- Ba2NiO6Te (space group Fm-3m, no. 225), Ni-on-Te antisite defect (Ni_Te), in the growth that favours it most: ML-r²SCAN with HSE06 band edges (remark: further charges may be stable) defect formation energy at mid-gap 3.6 eV
- AlAsSZn (space group R3m, no. 160), H interstitial defect (H_i), in the growth that favours it most: ML-r²SCAN with HSE06 band edges (remark: further charges may be stable) defect formation energy at mid-gap 1.9 eV
- zinc titanium oxide (ZnTiO3) (space group R3c, no. 161), substitutional Al impurity at the Ti site (Al_Ti), in the growth that favours it most: ML-r²SCAN with HSE06 band edges (remark: further charges may be stable) defect formation energy at mid-gap 0.3 eV
- lanthanum yttrium oxide (LaYO3) (space group Pnma, no. 62), substitutional Zn impurity at the Y site (Zn_Y), in the growth that favours it most: ML-r²SCAN with HSE06 band edges (remark: further charges may be stable) defect formation energy at mid-gap -0.3 eV
- calcium scandium oxide (CaSc2O4) (space group Cmcm, no. 63), substitutional F impurity at the O site (F_O), in the growth that favours it most: ML-r²SCAN with HSE06 band edges (remark: further charges may be stable) defect formation energy at mid-gap -1.8 eV
- CsN7P4 (space group Pnma, no. 62), substitutional C impurity at the N site (C_N): an ML model of the study of a defect (r²SCAN, against HSE06's band edges) (remark: further charges may be stable) mid-gap defect formation energy in the most favourable chemical-potential limit 1.4 eV
- H4UO5 (space group I4/m), interstitial O, in the growth that favours it most: ML-r²SCAN with HSE06 band edges (remark: further charges may be stable) defect formation energy at mid-gap 2.1 eV
- GeO5Pb3 (space group P2_1, no. 4), substitutional I impurity at the O site (I_O), in the growth that favours it most: ML-r²SCAN with HSE06 band edges (remark: further charges may be stable) defect formation energy at mid-gap 1.7 eV
- triclinic BiNbO4, substitutional C impurity at the Bi site (C_Bi), in the growth that favours it most: ML-r²SCAN with HSE06 band edges (remark: further charges may be stable) defect formation energy at mid-gap 1.8 eV
- Sb2Se3 (space group C2/m), S on Se's site, in the growth that favours it most: ML-r²SCAN+rVV10 with HSE06 band edges (remark: further charges may be stable) defect formation energy at mid-gap 0.1 eV
- cadmium telluride (CdTe) (space group P6_3mc, no. 186), substitutional Tb impurity at the Cd site (Tb_Cd), in the growth that favours it most: ML-r²SCAN+rVV10 with HSE06 band edges (remark: further charges may be stable) defect formation energy at mid-gap 0.8 eV
- chalcopyrite GeMgSb2, substitutional Na impurity at the Mg site (Na_Mg): an ML model of the study of a defect (r²SCAN+rVV10, against HSE06's band edges) (remark: further charges may be stable) mid-gap defect formation energy in the most favourable chemical-potential limit 1.0 eV
- niobium oxide (Nb2O5) (space group C2/m, no. 12), substitutional N impurity at the O site (N_O), in the growth that favours it most: ML-r²SCAN with HSE06 band edges (remark: further charges may be stable) defect formation energy at mid-gap 2.3 eV
- In4S3 (space group Pnnm), S on In's site, in the growth that favours it most: ML-r²SCAN+rVV10 with HSE06 band edges (remark: further charges may be stable) defect formation energy at mid-gap 1.7 eV
- CsCuHfS4Zn (space group Ama2, no. 40), substitutional P impurity at the S site (P_S): an ML model of the study of a defect (r²SCAN+rVV10, against HSE06's band edges) (remark: further charges may be stable) mid-gap defect formation energy in the most favourable chemical-potential limit 1.4 eV
- Al4C36Si33 (space group P3m1, no. 156), C vacancy (V_C), in the growth that favours it most: ML-r²SCAN with HSE06 band edges (remark: further charges may be stable) defect formation energy at mid-gap 2.8 eV
- LiNbO3 (space group R-3), V on Li's site, in the growth that favours it most: ML-r²SCAN with HSE06 band edges (remark: further charges may be stable) defect formation energy at mid-gap -1.6 eV
- lanthanum erbium silver selenide (LaErAg2Se4) (space group Cmm2, no. 35), substitutional F impurity at the Se site (F_Se), in the growth that favours it most: ML-r²SCAN with HSE06 band edges (remark: further charges may be stable) defect formation energy at mid-gap 1.9 eV
- AsIO5 (space group Cc, no. 9), substitutional Al impurity at the As site (Al_As): an ML model of the study of a defect (r²SCAN, against HSE06's band edges, with one trapped carrier's self-interaction removed) (remark: further charges may be stable) mid-gap defect formation energy in the most favourable chemical-potential limit 1.4 eV
- ScGeS3 (space group P-31m), Ge vacancy, in the growth that favours it most: ML-r²SCAN+rVV10 with HSE06 band edges (remark: further charges may be stable) defect formation energy at mid-gap 2.2 eV
- Mg2GeO4 (space group Cmc21), interstitial Ge, in the growth that favours it most: ML-r²SCAN with HSE06 band edges (remark: further charges may be stable) defect formation energy at mid-gap 4.7 eV
- strontium bismuth oxide (Sr4Bi2O) (space group I4/mmm, no. 139), Bi vacancy (V_Bi), in the growth that favours it most: ML-r²SCAN+rVV10 with HSE06 band edges (remark: further charges may be stable) defect formation energy at mid-gap 0.4 eV
- Ag6SiO4(SO4) (space group I41/amd), Mg on Si's site: an ML model of the study of a defect (r²SCAN, against HSE06's band edges) (remark: further charges may be stable) mid-gap defect formation energy in the most favourable chemical-potential limit 3.0 eV
- thoreaulite (O6SnTa2), substitutional Cl impurity at the O site (Cl_O), in the growth that favours it most: ML-r²SCAN with HSE06 band edges (remark: further charges may be stable) defect formation energy at mid-gap 1.7 eV
- Cl2NbSe2 (space group P-1, no. 2), substitutional Hf impurity at the Nb site (Hf_Nb): an ML model of the study of a defect (r²SCAN+rVV10, against HSE06's band edges) (remark: further charges may be stable) mid-gap defect formation energy in the most favourable chemical-potential limit 0.6 eV
- yttrium phosphide (YP5) (space group P2_1/m, no. 11), substitutional As impurity at the P site (As_P), in the growth that favours it most: ML-r²SCAN with HSE06 band edges (remark: further charges may be stable) defect formation energy at mid-gap 0.1 eV
- GeO6S2 (space group P2_1/c, no. 14), substitutional C impurity at the O site (C_O), in the growth that favours it most: ML-r²SCAN with HSE06 band edges (remark: further charges may be stable) defect formation energy at mid-gap 5.4 eV
- scandium aluminum oxide (ScAlO3) (space group Pnma, no. 62), substitutional Li impurity at the Sc site (Li_Sc), in the growth that favours it most: ML-r²SCAN with HSE06 band edges (remark: further charges may be stable) defect formation energy at mid-gap -0.4 eV
- GeMg2Se4 (space group Pnma, no. 62), substitutional Al impurity at the Ge site (Al_Ge), in the growth that favours it most: ML-r²SCAN with HSE06 band edges (remark: further charges may be stable) defect formation energy at mid-gap 0.1 eV
- AsGa2P (space group P-4m2, no. 115), substitutional Mn impurity at the Ga site (Mn_Ga), in the growth that favours it most: ML-r²SCAN+rVV10 with HSE06 band edges (remark: further charges may be stable) defect formation energy at mid-gap 0.4 eV
- iron oxide (Fe2O3) (space group Ia-3, no. 206), Fe vacancy (V_Fe): an ML model of the study of a defect (r²SCAN, against HSE06's band edges, with one trapped carrier's self-interaction removed) (remark: further charges may be stable) mid-gap defect formation energy in the most favourable chemical-potential limit 3.0 eV
- CdCu2GeSSe3 (space group Cm, no. 8), substitutional N impurity at the S site (N_S), in the growth that favours it most: ML-r²SCAN with HSE06 band edges (remark: further charges may be stable) defect formation energy at mid-gap 2.6 eV